Values estimated by a neural network for known or invented materials.

Crystal, Space group, System, Theory, Remark, Result
RuO2(110)/Sb(0001) interface, -, -, ML-r²SCAN+rVV10, this method failed a lab check, contact angle θ 0 deg
C10H10Br2CdN2S2, "Fdd2, No. 43", -, ML-r²SCAN+rVV10 shifted to the HSE06 gap, -, direct-transition absorption onset at α = 1 × 10⁴ cm⁻¹ 3.5 eV
Al32O47, "C2, No. 5", -, ML-r²SCAN, -, predicted E_g (with SOC) 4.2 eV
Ni25Si9, "P-3, No. 147", -, ML-r²SCAN, -, ρλ figure of merit along the worst transport axis 25 ×10⁻¹⁶ Ω m²
SrYIn3NiPt, "C2/m, No. 12", -, ML-r²SCAN, -, Im ε_inter at ħω = 1 eV 28
HoBi2O4Cl, P4mm, -, ML-r²SCAN, -, "c-axis hole mass m_h,c 1.9 m0"
ordered Ba0.5Ca0.5MgSi, "P-3m1, No. 164", -, ML-r²SCAN, -, density of states at the Fermi energy 0.11 per eV per atom
CsNaHfF6, "P-1, No. 2", -, ML-r²SCAN, -, cohesion energy 5.2 eV per atom
ordered Sr0.75Ca0.25F2, "I4/mmm, No. 139", -, ML-r²SCAN, -, hole DOS mass m_dh 8 m0
Sr4Zn3Si5, "P6_3/mmc, No. 194", -, ML-r²SCAN, -, best-axis ρλ 22 ×10⁻¹⁶ Ω m²
Ca2Pt2Bi3, C2/m, -, ML-r²SCAN+rVV10, -, average volume per atom 25 Å³ per atom
ThTiCu10Ge3O20, P212121, -, ML-r²SCAN and HSE06, -, frequency of the most intense IR-active phonon 607 cm⁻¹
Hf3Mn9ZnGaAu6, "P3m1, No. 156", -, ML-r²SCAN, -, elastic tensor component C33 193 GPa
tetragonal InGaP2(100) [zincblende (110)]/cubic LuMg(100), -, -, ML-r²SCAN+rVV10, -, minimum distance across the interface d_min 2.6 Å
cubic TiRu(110)/orthorhombic Ga(001), -, -, ML-r²SCAN+rVV10, -, minimum distance across the interface d_min 2.5 Å
Cs6K3Fe5Se2F32, "C2/c, No. 15", -, ML-r²SCAN+U, -, vibrational Helmholtz free energy at 600 K -133 meV/atom
Eu6CoMg2, C2/m, -, ML-r²SCAN, -, transverse wave speed c_T 1.4 km s⁻¹
Sr3V2S8, "R-3m, No. 166", -, ML-r²SCAN+rVV10, -, predicted a_V (lowest direct gap) 0.9 eV
In2ZrF6, "C2/m, No. 12", -, ML-r²SCAN+SOC, -, SOC-corrected r2SCAN band gap 2.7 eV
La3Zn4Si4, "Immm, No. 71", -, ML-r²SCAN, -, elastic tensor component C33 163 GPa
rhombohedral Y2C(10-14)/monoclinic Y2S3(10-1), -, -, ML-r²SCAN+rVV10, -, minimum distance across the interface d_min 2.5 Å
Cs2HgAsBr6, Immm, -, ML-r²SCAN+rVV10, -, net spin moment 0.00 μB/atom
In2Ag3BiPtS8, P-1, at 300 K, ML-r²SCAN, -, phonon thermal diffusivity 0.5 mm²/s
C32H22Au2N2O4V, "P-1, No. 2", -, ML-r²SCAN+rVV10, -, cohesion energy 5.4 eV per atom
Mg9Cd9GaAg4, "P2_1/m, No. 11", -, ML-r²SCAN, -, dip reflectance 78 %
Tl4V2Te7, P-3m1, -, ML-r²SCAN, -, Δn 0.14
CsGdCd2H8, "R-3, No. 148", -, ML-r²SCAN+rVV10, -, effective hole mass parallel to the ab plane 1.5 m0
ScSb2Al4, "P6/mmm, No. 191", -, ML-r²SCAN, -, binding energy per atom relative to free atoms (SOC included) 3.5 eV per atom
CaBe5P4, P21/c, -, ML-r²SCAN, -, absolute infrared intensity of the most intense band 1596 km/mol
Sc6ErTa2, "C2/m, No. 12", -, ML-r²SCAN, -, maximum Drude plasma frequency 2.5 eV
NaZr2(VO4)3, R-3c, at 300 K, ML-r²SCAN, -, median mean free path of heat carriers 3.0 nm
Ta2O5, C2/c, "Cl on O's site, in the growth that favours it most", ML-r²SCAN with HSE06 band edges, further charges may be stable, formation energy at the VBM for charge state 0 2.2 eV